Crystal; Space group; Functional; Elastic tensor component C13 [GPa]
Hf4Nb3PdAu8; I4/mmm; ML-DFT-r2SCAN; 137
Zr7Sc28Cu3Ru14Rh11; P-4m2; ML-DFT-r2SCAN; 95
Ca2Ni2MgSi3; Cm; ML-DFT-r2SCAN; 40
Sc4Mo3Ir24W; P4/mmm; ML-DFT-r2SCAN; 211
Ca2MgCoMo10N9; Pmm2; ML-DFT-r2SCAN; 120
Li2Er3Si3; Cmcm; ML-DFT-r2SCAN; 36
La2Ni3PtW4; P-4m2; ML-DFT-r2SCAN; 130
RhAu2Sc2; P-3m1; ML-DFT-r2SCAN; 95
CaMg2Ga4; C2/c; ML-DFT-r2SCAN; 30
Sr2VCuO6; P2_1/c; ML-DFT-r2SCAN; 100
ordered In0.5Ga0.5F2; Cc; ML-DFT-r2SCAN; 20
Sc2Pt2SiGe; P-6m2; ML-DFT-r2SCAN; 82
Hf4RuIn; P4/mmm; ML-DFT-r2SCAN; 96
CaAl4Se7; Pc; ML-r2SCAN+rVV10; 19
ordered Sc4Sn0.5Si2.5; I-4; ML-DFT-r2SCAN; 44
Ni15GaAu4; P4/mmm; ML-DFT-r2SCAN; 161
SrPt2In3; P6/mmm; ML-DFT-r2SCAN; 67
NbZrMoZn; P4mm; ML-DFT-r2SCAN; 109
SrCo2Ti2; I4/mmm; ML-DFT-r2SCAN; 49
Sr2MgTl2Sb4; C2/m; ML-r2SCAN+rVV10; 24
SrMo2O6; C2/m; ML-r2SCAN+U; 53
Sn3(IO3)2Cl4; C2/c; ML-DFT-r2SCAN; 10
Ba5RuPd4; P3m1; ML-DFT-r2SCAN; 15
AuAg(SN4)2; R32; ML-DFT-r2SCAN; 17
HfVZnB4P5Pd; R3m; ML-DFT-r2SCAN; 66
C4H4AgN3O3; P-1; ML-r2SCAN+rVV10; 20
BaAl4Ge3; P4/mmm; ML-DFT-r2SCAN; 38
Ca4Au3Al; Pmmm; ML-DFT-r2SCAN; 37
LaMnCo; Imma; ML-DFT-r2SCAN; 54
Sr3Pd4Ir4; Immm; ML-DFT-r2SCAN; 91
Sr2SnTe3F2; Pnma; ML-DFT-r2SCAN; 24
Ti2B9Zn; P4/mmm; ML-DFT-r2SCAN; 84